Estimates for ideal, clean interfaces

[ML-estimated r2SCAN+rVV10] 413 MAX phase AlTi4N3(0001) on trigonal MgCl2(0001) (remark: this method failed a lab check: work of separation): interface separation energy = 0.2 J/m2
[ML-estimated r2SCAN+rVV10] orthorhombic FeSe2(101) on cubic KMnF3(100): interface separation energy = 0.6 J/m2
[ML-estimated r2SCAN+rVV10] hexagonal PdTe(0001) on tetragonal Ba2OTe(001) (remark: this method failed a lab check: work of separation): interface separation energy = 0.9 J/m2
[ML-estimated r2SCAN+rVV10] Pd(111)/AlN(10−10) (remark: this method failed its lab check): work of interfacial separation per unit area = 2.7 J/m2
[ML-estimated r2SCAN+rVV10] cubic SrF2(110) on orthorhombic LiC(101): interface separation energy = 0.6 J/m2
[ML-estimated r2SCAN+rVV10] Cmcm CaAg(010) on I4/mcm Zr2Ni(101): interface separation energy = 1.8 J/m2
[ML-estimated r2SCAN+rVV10] cubic TbHg(100) on scheelite-type SrZnF4(001) (remark: this method failed a lab check: work of separation): interface separation energy = 2 J/m2
[ML-estimated r2SCAN+rVV10] Fm-3m ThP(100) on P-3m1 Ac2O3(0001) (remark: this method failed a lab check: work of separation): interface separation energy = 1 J/m2
[ML-estimated r2SCAN+rVV10] cubic SrPd2(100) on bcc W(111): interface separation energy = 3.3 J/m2
[ML-estimated r2SCAN+rVV10] R-3m ScAlCO(01-12) on Pnma Bi2S3(100): interface separation energy = 0.6 J/m2
[ML-estimated r2SCAN+rVV10] Fm-3m NdSe(100) on Pm-3m MgPd(100): interface separation energy = 1.9 J/m2
[ML-estimated r2SCAN+rVV10] tetragonal WSi2(001) on α-V2C(111): interface separation energy = 4.1 J/m2
[ML-estimated r2SCAN+rVV10] trigonal Sb2Te(0001) on trigonal CaMg2Sb2(0001) (remark: this method failed a lab check: work of separation): interface separation energy = 0.4 J/m2
[ML-estimated r2SCAN+rVV10] C2/m CuAl(001) on C2/m Al2O3(100) (remark: this method failed a lab check: work of separation): interface separation energy = 0.9 J/m2
[ML-estimated r2SCAN+rVV10] rhombohedral Sb2Te3(0001) on trigonal Er2O2Se(0001): interface separation energy = 0.3 J/m2
[ML-estimated r2SCAN+rVV10] cubic ZrRh3(100) on cubic LaTe(100): interface separation energy = 2.8 J/m2
[ML-estimated r2SCAN+rVV10] cubic Pd3Sn(100) on orthorhombic PbZrO3(100) (remark: this method failed a lab check: work of separation): interface separation energy = 1.1 J/m2
[ML-estimated r2SCAN+rVV10] rhombohedral HgIn(01-12) on rhombohedral RbTmS2(10-14) (remark: this method failed a lab check: work of separation): interface separation energy = 0.7 J/m2
[ML-estimated r2SCAN+rVV10] cubic GaAs(111)B on orthorhombic KO(111): interface separation energy = 0.9 J/m2
[ML-estimated r2SCAN+rVV10] rhombohedral CaSnF6(01-12) on cubic CdSe(110): interface separation energy = 0.5 J/m2
[ML-estimated r2SCAN+rVV10] orthorhombic Zr3AlN(021) on trigonal Rb2PtC2(10-10) (remark: this method failed a lab check: work of separation): interface separation energy = 0.9 J/m2
[ML-estimated r2SCAN+rVV10] orthorhombic Nb2C(011) on hexagonal Mg(10-10): interface separation energy = 2.3 J/m2
[ML-estimated r2SCAN+rVV10] fcc Cu(111) on β-CdUO4(010) (remark: this method failed a lab check: work of separation): interface separation energy = 1.1 J/m2
[ML-estimated r2SCAN+rVV10] monoclinic Hf2Te(001) on orthorhombic Ru2Si(010): interface separation energy = 2.3 J/m2
[ML-estimated r2SCAN+rVV10] hexagonal MoS2(0001) on rhombohedral CuGaO2(01-12): interface separation energy = 0.4 J/m2
[ML-estimated r2SCAN+rVV10] P6/mmm CoSn(10-10) on P4/mmm MnPt(110): interface separation energy = 3.6 J/m2
[ML-estimated r2SCAN+rVV10] tetragonal LaOCl(001) on rocksaline MgMoN2(10-12): interface separation energy = 0.8 J/m2
[ML-estimated r2SCAN+rVV10] P63/mmc AuSn(10-11) on P-3m1 BaMg2Bi2(0001) (remark: this method failed a lab check: work of separation): interface separation energy = 1.1 J/m2
[ML-estimated r2SCAN+rVV10] tetragonal Mo2B(101) on orthorhombic SrSn(010): interface separation energy = 1.6 J/m2
[ML-estimated r2SCAN+rVV10] orthorhombic V3B4(110) on hexagonal ScTe(10-10): interface separation energy = 1.3 J/m2
[ML-estimated r2SCAN+rVV10] Fm-3m CoSi2(110) on I4/mmm TiAl3(112): interface separation energy = 3.3 J/m2
[ML-estimated r2SCAN+rVV10] trigonal ZrTe2(0001) on hexagonal PdTe(10-10): interface separation energy = 0.3 J/m2